Surrogate-model predictions

Formula  Theory  Remark  Interfacial work of separation [J/m²]
Ni₃Si(110) [Pm3̄m]/ScNi₂(111) [Fd3̄m] stack  estimated r2SCAN+rVV10  -  4.4
Pm-3m HoHg(110) on P42/mnm SnO2(110)  estimated r2SCAN+rVV10  this method failed a lab check: work of separation  2.9
TaNi₂(110) [I4/mmm]/Ti₂O(101̄0) [P3̄m1] stack  estimated r2SCAN+rVV10  -  4.8
I4/mmm Gd2BiO2(001) on F-43m GaSb(100)  estimated r2SCAN+rVV10  this method failed a lab check: work of separation  2.1
TbZn(111) [Pm3̄m]/LiCl(100) [Fm3̄m] stack  estimated r2SCAN+rVV10  this method failed a lab check: work of separation  0.6
Pnma PtSi(100) on P63/mmc Pt2B(10-10)  estimated r2SCAN+rVV10  -  3.1
BaTiO₃(100) [P4mm]/BaMg₂Bi₂(0001) [P3̄m1] stack  estimated r2SCAN+rVV10  -  1.3
MnPS₃(001) [C2/m]/AlN(101̄0) [P6₃mc] stack  estimated r2SCAN+rVV10  -  0.6
HfC(100) [Fm3̄m]/La₂O₃(0001) [P3̄m1] stack  estimated r2SCAN+rVV10  this method failed a lab check: work of separation  1.4
Pm-3m LaPd3(111) on I-42m Cu2ZnSiTe4(103)  estimated r2SCAN+rVV10  this method failed a lab check: work of separation  1.8
Co(101̄0) [P6₃/mmc]/MgAg(110) [Pm3̄m] stack  estimated r2SCAN+rVV10  -  2.8
AlGaN₂(110) [Pmc2₁] [wurtzite (10-10)]/ZnSiO₃(100) [C2/c] stack  estimated r2SCAN+rVV10  -  2.3